According to ML-HSE06, AuGeTe (P2_13) has an estimated energy band gap of 0.00 eV.

At the ML-DD-r²SCANH level, Al5Sc3O12 (Ia-3d) shows an estimated energy band gap of 7.41 eV.

According to ML-HSE06, Ag2CeLi2S4 (C2/m) has an estimated energy band gap of 1.58 eV.

At the ML-HSE06 level, Rh2Pd2KO8 (Cmcm) shows an estimated energy band gap of 0.00 eV.

According to ML-HSE06, Cd3Zn2TeSe4 (C2) has an estimated energy band gap of 1.63 eV.

According to ML-HSE06, ordered Zr0.25Ti0.75Se2 (R-3m) has an estimated energy band gap of 0.09 eV.

At the ML-HSE06 level, ScTaO3S (C2/m) shows an estimated energy band gap of 3.42 eV.

According to ML-HSE06, ScSrNaF6 (P4_2nm) has an estimated energy band gap of 9.21 eV.

According to ML-HSE06, InIrF6 (C2/m) has an estimated energy band gap of 3.45 eV.

At the ML-GW (G0W0 from r²SCAN) level, Os14ZrBa21Se23S (Imm2) shows an estimated energy band gap of 0.90 eV.

At the ML-HSE06 level, InSbAu2Se4 (P2_1) shows an estimated energy band gap of 1.78 eV.

At the ML-PBE0 level, Ti8Cu3SrF40 (Cm) shows an estimated energy band gap of 5.45 eV.